Estimated by a model fitted to DFT

Task: estimate the surrogate r²SCAN+rVV10 result for Pm-3m LuMg(111) on Fm-3m PtSn2(111).
Answer: work per unit area to separate the interface into two free surfaces 2.67 J/m²

Task: estimate the surrogate r²SCAN+rVV10 result for Ta2Si (211) (I4/mcm) on Al (100) (Fm-3m).
Answer: work per unit area to separate the interface into two free surfaces 3.38 J/m²

Task: estimate the surrogate r²SCAN+rVV10 result for CaZrO3 (001) (Pnma) on LaTaO4 (001) (P2_1/c).
Answer: work per unit area to separate the interface into two free surfaces 1.45 J/m²

Task: estimate the surrogate r²SCAN+rVV10 result for Zr (10-10) (P6_3/mmc) on Co2FeAl (111) (Fm-3m).
Answer: work per unit area to separate the interface into two free surfaces 4.59 J/m²

Q: What does surrogate r²SCAN+rVV10 give for an Os (0001) coating on molybdenum disilicide-type WSi2 (101) (remark: this method has passed no lab check, and failed one on pairs that react)?
A: The reversible work per unit area to separate the interface into two free surfaces is 4.71 J/m².

Task: estimate the surrogate r²SCAN+rVV10 result for Ti5Si4 (001) (P4_12_12) on TaMoN (001) (P4/nmm).
Answer: work per unit area to separate the interface into two free surfaces 2.4 J/m²

Q: What does surrogate r²SCAN+rVV10 give for Fm-3m TaC(100) on I-4 ZnIn2Te4(001) (remark: this method failed a lab check: work of separation)?
A: The work per unit area to separate the interface into two free surfaces is 1.1 J/m².

Task: estimate the surrogate r²SCAN+rVV10 result for WN (10-10) (P-6m2) on SnO2 (101) (P4_2/mnm) (remark: this method failed a lab check: work of separation).
Answer: work per unit area to separate the interface into two free surfaces 1.69 J/m²

Task: estimate the surrogate r²SCAN+rVV10 result for Tm (10-10) (P6_3/mmc) on Cu6Sn5 (001) (C2/c).
Answer: work per unit area to separate the interface into two free surfaces 2.93 J/m²

Task: estimate the surrogate r²SCAN+rVV10 result for P-3m1 Ag2F(10-10) on P3121 BaZnO2(10-10) (remark: this method failed a lab check: work of separation).
Answer: work per unit area to separate the interface into two free surfaces 1.54 J/m²

Q: What does surrogate r²SCAN+rVV10 give for ScPt3 (111) (Pm-3m) on Cs2O (0001) (R-3m) (remark: this method failed a lab check: work of separation)?
A: The work per unit area to separate the interface into two free surfaces is 0.71 J/m².

Q: What does surrogate r²SCAN+rVV10 give for C (0001) (P6_3/mmc) on NbIr (101) (P4/mmm)?
A: The work per unit area to separate the interface into two free surfaces is 0.76 J/m².

Q: What does surrogate r²SCAN+rVV10 give for LaMg3 (111) (Fm-3m) on NiSi2 (110) (Fm-3m)?
A: The work per unit area to separate the interface into two free surfaces is 2.36 J/m².

Task: estimate the surrogate r²SCAN+rVV10 result for P63/mcm Hf5Si3(0001) on P6/mmm AlB2(0001).
Answer: work per unit area to separate the interface into two free surfaces 3.71 J/m²

Task: estimate the surrogate r²SCAN+rVV10 result for CuAu (001) (P4/mmm) on LiTa3O8 (110) (C2/c) (remark: this method failed a lab check: work of separation).
Answer: work per unit area to separate the interface into two free surfaces 0.91 J/m²

Task: estimate the surrogate r²SCAN+rVV10 result for HoTl (110) (Pm-3m) on Mg (0001) (P6_3/mmc).
Answer: work per unit area to separate the interface into two free surfaces 1.47 J/m²

Q: What does surrogate r²SCAN+rVV10 give for MgGeN2 (010) (Pna2_1) on SnO (001) (P4/nmm)?
A: The work per unit area to separate the interface into two free surfaces is 0.63 J/m².

Q: What does surrogate r²SCAN+rVV10 give for Cmcm LaRh(010) on Pm-3m ThTe(110)?
A: The work per unit area to separate the interface into two free surfaces is 1.41 J/m².

Q: What does surrogate r²SCAN+rVV10 give for R-3m PtCoO2(0001) on Pm-3m NiAl(111)?
A: The work per unit area to separate the interface into two free surfaces is 5.38 J/m².

Q: What does surrogate r²SCAN+rVV10 give for Al(111) on WC-ended W2C(110) (ζ-Fe2N structure) (remark: this method has passed no lab check, and failed one on pairs that react)?
A: The reversible work per unit area to separate the interface into two free surfaces is 3.42 J/m².

Task: estimate the surrogate r²SCAN+rVV10 result for PdGa (100) (P2_13) on SrMg (100) (Pm-3m).
Answer: work per unit area to separate the interface into two free surfaces 2.13 J/m²

Q: What does surrogate r²SCAN+rVV10 give for LuS (100) (Fm-3m) on MgO (100) (Fm-3m) (remark: this method failed a lab check: work of separation)?
A: The work per unit area to separate the interface into two free surfaces is 0.45 J/m².

Task: estimate the surrogate r²SCAN+rVV10 result for P63/mmc NiAs(10-10) on P63/mmc AgAlO2(10-10) (remark: this method failed a lab check: work of separation).
Answer: work per unit area to separate the interface into two free surfaces 0.45 J/m²

Task: estimate the surrogate r²SCAN+rVV10 result for Sn (101) (I4_1/amd) on MgF2 (110) (P4_2/mnm) (remark: this method failed a lab check: work of separation).
Answer: work per unit area to separate the interface into two free surfaces 0.37 J/m²

Task: estimate the surrogate r²SCAN+rVV10 result for Nb4O5 (100) (P4_2/nmc) on MnIr (110) (P4/mmm).
Answer: work per unit area to separate the interface into two free surfaces 3.47 J/m²

Task: estimate the surrogate r²SCAN+rVV10 result for YPd3 (111) (Pm-3m) on Re (10-11) (P6_3/mmc).
Answer: work per unit area to separate the interface into two free surfaces 4.14 J/m²

Q: What does surrogate r²SCAN+rVV10 give for P63/mmc CuS(0001) on P-31m Li2ZrF6(10-11) (remark: this method failed a lab check: work of separation)?
A: The work per unit area to separate the interface into two free surfaces is 0.29 J/m².

Task: estimate the surrogate r²SCAN+rVV10 result for V3Si (100) (Pm-3n) on SnO2 (110) (P4_2/mnm) (remark: this method failed a lab check: work of separation).
Answer: work per unit area to separate the interface into two free surfaces 2.91 J/m²

Q: What does surrogate r²SCAN+rVV10 give for TaIr3 (110) (Pm-3m) on GaAs (110) (F-43m) (remark: this method failed a lab check: work of separation)?
A: The work per unit area to separate the interface into two free surfaces is 3.32 J/m².

Task: estimate the surrogate r²SCAN+rVV10 result for V(110) on NiSi(210) (MnP structure) (remark: this method has passed no lab check, and failed one on pairs that react).
Answer: reversible work per unit area to separate the interface into two free surfaces 4.43 J/m²

Q: What does surrogate r²SCAN+rVV10 give for Y2BiO2 (001) (I4/mmm) on Ir2Si (100) (Pnma)?
A: The work per unit area to separate the interface into two free surfaces is 3.17 J/m².

Task: estimate the surrogate r²SCAN+rVV10 result for MoSi2 (101) (I4/mmm) on Ta2C (0001) (P-3m1).
Answer: work per unit area to separate the interface into two free surfaces 4.98 J/m²